Machine-learning estimates, not calculations

crystal, functional, remark, ideal work of separation [J/m2]
RbTbSe2(10-14) [R-3m] with a Ti(0001) [P6_3/mmc] overlayer, ML-predicted r2SCAN+rVV10, this method failed a lab check: work of separation, 1.5
NaN3(11-20) [R-3m] with a Ta2Ni(101) [I4/mcm] overlayer, ML-predicted r2SCAN+rVV10, this method failed a lab check: work of separation, 0.89
ThRh3(111) [Pm-3m] with a RuAl(100) [Pm-3m] overlayer, ML-predicted r2SCAN+rVV10, -, 4.4
Ge4As2Te7(0001) [R-3m] with a La2O2S(0001) [P-3m1] overlayer, ML-predicted r2SCAN+rVV10, -, 0.48
Ba2TiO4(10-1) [P2_1/c] with a NaNO3(10-14) [R-3c] overlayer, ML-predicted r2SCAN+rVV10, -, 0.73
HfSiS(001) [P4/nmm] with a LuMg(100) [Pm-3m] overlayer, ML-predicted r2SCAN+rVV10, -, 1.76
ZnSnSb2(110) [I-42d] with a SrBi2O4(100) [C2/m] overlayer, ML-predicted r2SCAN+rVV10, -, 0.4
Pnma Ru2Si(001) on Pmmn Cu3Ge(001), ML-predicted r2SCAN+rVV10, -, 3.73
I4/mmm MoSi2(001) on Im-3m Mo(111), ML-predicted r2SCAN+rVV10, -, 4.44
CuGaSe2(101) [I-42d] with a KAuO2(010) [Pmmm] overlayer, ML-predicted r2SCAN+rVV10, -, 0.39
Tl2PtCl6(111) [Fm-3m] with a LiH(100) [Fm-3m] overlayer, ML-predicted r2SCAN+rVV10, -, 0.49
NiS(10-11) [R3m] with a ScPd3(111) [Pm-3m] overlayer, ML-predicted r2SCAN+rVV10, -, 2.51
TaRuSb(100) [F-43m] with a Sc3InN(110) [Pm-3m] overlayer, ML-predicted r2SCAN+rVV10, this method failed a lab check: work of separation, 2.18
LaCuO2(01-12) [R-3m] with a Gd2BiO2(001) [I4/mmm] overlayer, ML-predicted r2SCAN+rVV10, this method failed a lab check: work of separation, 1.6
NbRh3(100) [Pm-3m] with a TiSi2(010) [Cmcm] overlayer, ML-predicted r2SCAN+rVV10, -, 4.88
SrAu2O4(112) [I4_1/a] with a BaAu2O4(112) [I4_1/a] overlayer, ML-predicted r2SCAN+rVV10, -, 1.97
F-43m ZnS(110) on Fm-3m SrO(100), ML-predicted r2SCAN+rVV10, -, 0.7
Im-3m W(111) on P63mc MoN(10-11), ML-predicted r2SCAN+rVV10, -, 4.14
Fm-3m Cu(100) on Fm-3m Ag(100), ML-predicted r2SCAN+rVV10, -, 2.7
P3121 IrGe4(10-11) on P63/mmc InGaO3(0001), ML-predicted r2SCAN+rVV10, this method failed a lab check: work of separation, 1.12
PtSb(10-10) [P6_3/mmc] with a VN(100) [Fm-3m] overlayer, ML-predicted r2SCAN+rVV10, -, 0.89
I222 Ag2BaSnS4(010) on P2/c GdTaO4(010), ML-predicted r2SCAN+rVV10, -, 0.52
XeF4(10-2) [P2_1/c] with a Fe(110) [Im-3m] overlayer, ML-predicted r2SCAN+rVV10, this method failed a lab check: work of separation, 3.34
OsO2(110)/Hf(0001) interface, ML-predicted r2SCAN+rVV10, "this method has passed no lab check, and failed one on pairs that react", 5.16